Output of a DFT surrogate for possibly hypothetical materials:

[ML-r2SCAN+rVV10] CaEu2 (No. 194): enthalpy of formation = -0.01 eV per atom
[ML-r2SCAN] amorphous Y-Ta-Al-O (cation ratio Y:Ta:Al = 54:40:6) (remark: a learned potential made the glass): static dielectric constant = 18.9
[ML-r2SCAN with HSE06's shift] amorphous Ge29Ba19S52 (remark: a learned potential made the glass; this method failed a lab check): predicted optical band gap E_g from the Tauc plot = 2.35 eV
[ML-r2SCAN] Zr (No. 191), dilute Sb impurity: impurity solution energy relative to its pure element = -1.50 eV
[ML-r2SCAN with HSE06's shift] amorphous Si-Ca-Zr-O (cation ratio Si:Ca:Zr = 71:21:8) (remark: a learned potential made the glass; this method failed a lab check): predicted optical band gap E_g from the Tauc plot = 6.01 eV
[ML-HSE06+SOC] interface of AlGaSb (6.25% Al) with In0.125Al0.75Ga0.125Sb, (001) orientation, at the in-plane lattice constant of InAs (remark: this method failed a lab check): barrier height for electrons going from Al0.0625Ga0.9375Sb to In0.125Al0.75Ga0.125Sb = 0.35 eV
[ML-r2SCAN] Ir6NbSn (212) (No. 123): surface energy per unit area = 2.45 J m-2
[ML-HSE06] amorphous (Ga0.71Al0.29)2O3 (remark: a learned potential made the glass): predicted band gap including tail states = 4.33 eV
[ML-HSE06+SOC] interface of In0.25Ga0.75As0.125P0.875 with In0.4375Al0.3125Ga0.25P, (001) orientation, at the in-plane lattice constant of GaAs (remark: this method failed a lab check): barrier height for electrons going from In0.25Ga0.75As0.125P0.875 to In0.4375Al0.3125Ga0.25P = -0.02 eV
[ML-r2SCAN+rVV10] tetragonal NbAs(001) grown on monoclinic Cu2SiS3(010) (remark: this method failed a lab check): work of separation W_sep = 2.80 J m-2
[ML-r2SCAN] AgAs2H3O7 (No. 12): electron band mass = 0.46 mₑ
[ML-r2SCAN+rVV10 with HSE06 band edges] orthorhombic BaCl2(100) with a tetragonal Mo5Ge3(100) overlayer (remark: this method failed a lab check): barrier height Φ_Bn = 1.92 eV
[ML-r2SCAN+rVV10] Li2BeSnS4 (I-4): shear modulus = 24.4 GPa
[ML-r2SCAN+U] NiFeO(AsO4) (Pnma) (remark: without LO-TO splitting): highest-frequency Γ mode without LO–TO splitting = 918 cm-1
[ML-r2SCAN+rVV10] double-layer AgNH3Br (remark: this method failed a lab check): ideal work of separation = 0.325 J m-2
[ML-r2SCAN+rVV10 with HSE06 band edges] Zn(0001)/LaPO4(010): barrier height Φ_Bn = 3.33 eV